Surrogate-model predictions

At the ML-predicted HSE06 level, a single O atom replacing P paired with a single Li interstitial at nearest-neighbour distance in zinc-blende GaP (space group F-43m) shows a pair binding energy at total charge +2 of -0.19 eV.
At the ML-HSE06 level, Sn occupying one Zn site directly beside Ga on the Zn sublattice in wurtzite ZnO shows a binding energy of the complex formed via Ga_Zn(+1) + Sn_Zn(+2) → Ga_Zn–Sn_Zn(+3) of -0.85 eV.
At the ML-HSE06 level, Ba on the Ti sublattice next to O at a site normally held by Ti in rutile TiO2 shows a stabilization energy of the pair in Ba_Ti(-2) + O_Ti(-1) → Ba_Ti–O_Ti(-3) of 0.99 eV.
At the ML-predicted HSE06 level, the Te-on-N substitution and a single N vacancy side by side in β-Si3N4 (space group P63/m) shows a binding energy of the complex formed via Te_N(0) + v_N(-1) → Te_N–v_N(-1) of 2.77 eV.